Approximate values from a learned model (not first-principles results)

ML-DFT (r2SCAN) run on Y₅RuAu₄ (P4/mmm) finished: second-order elastic constant C66 = 37.0 GPa
ML-r2SCAN+rVV10 run on C10H16Li4I2O10 (P-1) finished: second-order elastic constant C66 = 8.5 GPa
ML-DFT (r2SCAN) run on Hf₃Os₂Au₂ (I4/mmm) finished: second-order elastic constant C66 = 112.0 GPa
ML-r2SCAN+rVV10 run on Y8GaBi5 (I-4) finished: second-order elastic constant C66 = 32.1 GPa
ML-DFT (r2SCAN) run on Na₂ZnSi₄Ir₂Rh (P4̄2m) finished: second-order elastic constant C66 = 54.1 GPa
ML-DFT (r2SCAN) run on Y₃Zr₇ (C2/m) finished: second-order elastic constant C66 = 34.3 GPa
ML-DFT (r2SCAN) run on TbRuGe (Pnma) finished: second-order elastic constant C66 = 64.0 GPa
ML-DFT (r2SCAN) run on TiNbCrPt (P4mm) finished: second-order elastic constant C66 = 67.1 GPa
ML-DFT (r2SCAN) run on LaSr₅Al₇ (Imm2) finished: second-order elastic constant C66 = 28.4 GPa
ML-r2SCAN+rVV10 run on In4GeBiTe2 (P2/m) finished: second-order elastic constant C66 = 25.6 GPa
ML-DFT (r2SCAN) run on Sr₄GaRuO₈ (Cmmm) finished: second-order elastic constant C66 = 67.6 GPa
ML-r2SCAN+rVV10 run on Sn6H4AgN5 (P-1) finished: second-order elastic constant C66 = 18.5 GPa
ML-DFT (r2SCAN) run on Ti₂Ni₉Pd (P4/mmm) finished: second-order elastic constant C66 = 129.0 GPa
ML-r2SCAN+rVV10 and r2SCAN run on Ca₂ScGaSe₅ (Cmc2₁) finished: second-order elastic constant C66 = 31.1 GPa
ML-r2SCAN+rVV10 run on LiZr5Te10 (P-1) finished: second-order elastic constant C66 = 25.4 GPa
ML-DFT (r2SCAN) run on HfCo₂Ge₂ (I4/mmm) finished: second-order elastic constant C66 = 90.6 GPa
ML-r2SCAN+U run on PrB₄O₆(OH)₂I (Cc) finished: second-order elastic constant C66 = 43.6 GPa
ML-DFT (r2SCAN) run on Y₅LaN₆ (C2/m) finished: second-order elastic constant C66 = 114.7 GPa
ML-DFT (r2SCAN) run on Ca₂PtMn (P2₁/m) finished: second-order elastic constant C66 = 26.3 GPa
ML-DFT (r2SCAN) run on Ti₂SrSn₂ (C2/m) finished: second-order elastic constant C66 = 41.7 GPa
ML-DFT (r2SCAN) run on Sr₃LaTe₄ (Cmmm) finished: second-order elastic constant C66 = 17.0 GPa
ML-DFT (r2SCAN) run on Ho2Ni3In5 (Ibam) finished: second-order elastic constant C66 = 45.2 GPa
ML-DFT (r2SCAN) run on Pd₃Au₂Cu (P4/mmm) finished: second-order elastic constant C66 = 38.5 GPa
ML-r2SCAN+rVV10 run on C₂H₆MnO₆P₂ (P1̄) finished: second-order elastic constant C66 = 25.3 GPa